Wherever a method is named below, the value is a machine-learned estimate of what it would give, not a calculation or measurement. Some random noise has been added.

In the estimated HSE06 description of a missing As atom complexed with substitutional Y on the B site (v_As–Y_B) in zinc-blende BAs, the association energy for neutral pair from neutral constituents (positive = bound) is 4.1 eV.
Method: estimated HSE06; property: interstitial binding energy (relative to the existing neutral cluster and a distant neutral interstitial, positive if bound); structure: the vacancy-centred SeV cluster in diamond-cubic Ge (Fd-3m) after capturing a single fluorine interstitial; value: 1.69 eV.
The relaxed separation work (lower of the values for leaving the impurity on the film or on the substrate) that estimated r2SCAN assigns to Os(0001) on YF₃(001) with 12.6 atoms/nm² of sulfur between them (remark: not checked against measurements) is 0.2 J m-2.
For an oxygen monovacancy paired with carbon at the scandium position ($\mathrm{V_{O}}$–$\mathrm{C_{Sc}}$) in cubic Sc$_2$O$_3$ (Ia$\bar{3}$, no. 206), estimated HSE06 gives the binding energy (positive if they attract) (between neutral defects) as 0.9 eV.
Result for the Nb₃Ga₂/Si(110) heterointerface hosting a single hafnium interstitial (remark: an idealized interface), estimated r2SCAN level, best-site segregation energy (interface minus semiconductor interior): about -3.78 eV.
